# Neural-network predictions for real and hypothetical materials

compound & symmetry & case & theory & remark & result \\
\hline
MnCd$_{24}$Hg$_{7}$Te$_{32}$ & P-42m & - & ML-r2SCAN+rVV10 & - & estimated band gap 0.75 eV \\
a-Ba$_{0.7}$La$_{0.3}$O$_{1.15}$/Si insulator-semiconductor interface & - & - & ML-r2SCAN with hybrid band edges & a learned potential made the glass; this method failed a lab check & electron barrier 0.96 eV \\
Cs2NaGaAs2 & Ibam & (010) surface & ML-r²SCAN & - & ionization potential 1.61 eV \\
AlGeO$_{3}$ & P-31m & 300 K & ML-r²SCAN & - & isotopically pure lattice thermal conductivity 44 W/(m K) \\
CuLa$_{2}$SbS$_{5}$ & Cmc2$_{1}$ & - & ML-DD-r2SCANH with spin-orbit coupling & - & estimated band gap 1.00 eV \\
Pt4Bi & Cmmm & (110) surface & ML-r²SCAN & - & surface energy 0.97 J/m² \\
MnRa$_{2}$S$_{3}$ & Pnma & - & ML-r2SCAN+rVV10 & - & estimated band gap 2.08 eV \\
amorphous SiO2/HfO2 with an oxide layer of 50% Gd and 50% W & - & - & ML-r²SCAN & a learned potential made the glass; this method failed a lab check; the HfO2 is largely crystalline & threshold shift -0.251 V \\
Hf$_{2}$ScSnCN$_{3}$ & P4/mmm & - & ML-r²SCAN & - & bulk modulus 182 GPa \\
tetragonal Nb$_{5}$Se$_{4}$(100)/tetragonal LaOF(100) interface, fit 4 & - & - & ML-r2SCAN+rVV10 with HSE06 band edges & this method failed a lab check & electron barrier 3.70 eV \\
NiSrF$_{4}$ & I4$_{1}$/a & aluminum-on-nickel substitution, at the allowed chemical potentials that minimize its formation energy & ML-r2SCAN with HSE06 band edges & further charges may be stable & formation energy with Fermi level in mid gap 0.40 eV \\
V$_{2}$CaO$_{4}$ & P2$_{1}$/m & - & ML-r²SCAN & - & bulk modulus 136 GPa \\